ML-PBEsol predicts that tetragonal LaZn3Si (I4mm) has a G of 58 GPa.

ML-r2SCAN gives LiOsAg2 (P1) a G of 37.8 GPa.

ML-r2SCAN gives monoclinic Si7N (C2/m) a G of 68 GPa.

ML-r2SCAN predicts that orthorhombic La2Y5Sc9Nb2 (Amm2) has a G of 25.6 GPa.